1. Mg6Ti5Sb5As3N3 in No. 1: ML-r²SCAN average interband dielectric loss factor ε″ over the 800–2500 nm band 14
2. K2GaNi2 in No. 71: ML-r²SCAN average interband dielectric loss factor ε″ over the 800–2500 nm band 17
3. Ni5IrPd2 in No. 139: ML-r²SCAN average interband dielectric loss factor ε″ over the 800–2500 nm band 61
4. Pd5PtBi2 in No. 55: ML-r²SCAN average interband dielectric loss factor ε″ over the 800–2500 nm band 26
5. PtRhRu4 in No. 51: ML-r²SCAN average interband dielectric loss factor ε″ over the 800–2500 nm band 91
6. La2Cu2Al3 in No. 12: ML-r²SCAN average interband dielectric loss factor ε″ over the 800–2500 nm band 39
7. PbSr3I3 in No. 214: ML-r2SCAN+rVV10 average interband dielectric loss factor ε″ over the 800–2500 nm band 3
8. Li5Hf9Ta3As6C6N in No. 10: ML-r²SCAN average interband dielectric loss factor ε″ over the 800–2500 nm band 20
9. Mg3TaNi12 in No. 123: ML-r²SCAN average interband dielectric loss factor ε″ over the 800–2500 nm band 51
10. Mn2PdPt3 in No. 162: ML-r²SCAN average interband dielectric loss factor ε″ over the 800–2500 nm band 48
11. WMoPtMn in Pmmm: ML-r²SCAN average interband dielectric loss factor ε″ over the 800–2500 nm band 48
12. HfNb4ZnCoPt5 in No. 194: ML-r²SCAN average interband dielectric loss factor ε″ over the 800–2500 nm band 48
13. Ga4Sb2O in No. 139: ML-r²SCAN average interband dielectric loss factor ε″ over the 800–2500 nm band 43
14. Ag8Cu3 in C2/m: ML-r²SCAN average interband dielectric loss factor ε″ over the 800–2500 nm band 7
15. TaCuP2 in P4/nmm: ML-r²SCAN average interband dielectric loss factor ε″ over the 800–2500 nm band 31
16. Dy4Y5Mg6Sc5Pt20 in P-6m2: ML-r²SCAN average interband dielectric loss factor ε″ over the 800–2500 nm band 42